Machine-learning estimates for materials that may not exist:

| crystal | symmetry | case | method | remark | result |
|---|---|---|---|---|---|
| ReLa2GeO6 | R3 | at 300 K | ML-r2SCAN+U | - | phonon thermal conductivity of the isotopically pure crystal 2.4 W/m-K |
| crystalline Ti3MoC4 deposited on amorphous Al2O3 | - | - | ML-r2SCAN | a learned potential made the glass; this method failed a lab check | effective work function (EWF) 4.2 eV |
| SiB2P4 | No. 82 | - | ML-r2SCAN+rVV10 | - | valence-band hole effective mass 0.4 mₑ |
| AgAlS2 (silver aluminum disulfide) | No. 161 | T = 300 K | ML-r2SCAN | - | phonon thermal conductivity of the isotopically pure crystal 1.3 W/m-K |
| amorphous In9Ag4Se44Te43 | - | - | ML-r2SCAN+rVV10 | a learned potential made the glass | ΔE_f 0.0 eV atom⁻¹ |
| sodium calcium sulfide NaCa2S3 | No. 164 | (01-13) slab | ML-r2SCAN | - | work function φ 4.8 eV |
| Si3Ge–amorphous Be0.8Sn0.2O1.1 interface | - | - | ML-r2SCAN with hybrid band edges | a learned potential made the glass; this method failed a lab check | CBO (barrier for electrons) 1.0 eV |
| ZnSe (zinc(II) selenide) | No. 186 | neutral vacant selenium site (Va(Se)), selenium-rich environment | ML-r2SCAN | - | formation energy E_f 3.9 eV |